Surrogate-model predictions

{"formula": "wurtzite ZnO", "case": "nearest-neighbor pair of N replacing an O atom and Ga at an O site", "xc": "ML-HSE06", "complex binding energy, Ga_O(+3) + N_O(0) → Ga_O–N_O(+3) [eV]": 1.69}
{"formula": "α-Al2O3", "case": "P_Al substitutional defect immediately neighbouring an extra Ni atom between lattice sites", "xc": "estimated HSE06", "binding energy (positive if they attract) (P_Al(-2) + Ni_i(0) → P_Al–Ni_i(-2)) [eV]": 2.01}
{"formula": "diamond-cubic Ge", "sg": "Fd-3m", "case": "Pd at a site normally held by Ge and a single F interstitial side by side", "xc": "estimated HSE06", "pair binding energy at total charge 0 [eV]": 0.65}
{"formula": "β-Ga2O3", "case": "Hf_Ga-La_Ga complex", "xc": "surrogate HSE06", "binding energy at E_F = the conduction band's bottom [eV]": 0.1}
{"formula": "wurtzite AlN", "sg": "P63mc", "case": "Ta on the Al site beside Li on the Al site", "xc": "surrogate HSE06", "pair binding energy (Li_Al(-2) + Ta_Al(0) → Li_Al–Ta_Al(-2)) [eV]": 0.33}
{"formula": "α-quartz SiO2", "case": "substitutional Ca on the Si site in the first coordination shell of Hf at a site normally held by Si", "xc": "ML-HSE06", "neutral binding energy [eV]": 1.28}
{"formula": "4H-SiC", "case": "one Zn atom in place of a host C atom paired with the As_Si substitutional defect at nearest-neighbour distance", "xc": "ML-estimated HSE06", "binding energy at E_F = the conduction band's bottom [eV]": 1.64}
{"formula": "wurtzite BeO", "case": "empty O lattice site and the Ca_Be substitutional defect on neighbouring sites", "xc": "surrogate HSE06", "pair binding energy (Ca_Be(0) + v_O(-4) → Ca_Be–v_O(-4)) [eV]": 2.7}
{"formula": "bixbyite Y2O3", "case": "Cu replacing an Y atom paired with Nb at an Y site", "xc": "estimated HSE06", "binding energy of the +1 complex [eV]": 1.01}
{"formula": "zinc-blende GaP", "sg": "F-43m", "case": "single Ca atom replacing Ga and Al at a site normally held by Ga side by side", "xc": "ML-predicted HSE06", "binding energy with pair and constituents neutral [eV]": 0.02}
{"formula": "wurtzite GaN", "case": "complex of substitutional B on the Ga sublattice and W at a Ga site", "xc": "ML-estimated HSE06", "binding energy of the pair in charge state +3 [eV]": 0.31}
{"formula": "2H-WS2", "sg": "P63/mmc", "case": "nearest-neighbor pair of a vacancy on the W site and substitutional Be on the W sublattice", "xc": "estimated HSE06", "fixed-charge binding energy for Be_W(-1) + v_W(-1) → Be_W–v_W(-2) [eV]": 1}
{"formula": "monoclinic HfO2", "sg": "P21/c", "case": "nearest-neighbour configuration of an extra Na atom between lattice sites and Na on the Hf sublattice", "xc": "estimated HSE06", "complex binding energy, Na_Hf(0) + Na_i(+1) → Na_Hf–Na_i(+1) [eV]": 0.51}
{"formula": "silicon", "case": "Mn_i-Na_i pair", "xc": "surrogate HSE06", "fixed-charge binding energy for Mn_i(+1) + Na_i(+1) → Mn_i–Na_i(+2) [eV]": -0.05}
{"formula": "C", "sg": "Fd-3m", "case": "Cr on C's site next to interstitial Fe", "xc": "ML-predicted HSE06", "binding energy (positive if they attract) (between neutral defects) [eV]": 2.19}
{"formula": "2H-MoS2", "sg": "P63/mmc", "case": "one O atom in place of a host S atom in the first coordination shell of La substituting for Mo", "xc": "ML-predicted HSE06", "defect-pair binding energy for La_Mo(+1) + O_S(0) → La_Mo–O_S(+1) [eV]": 0.94}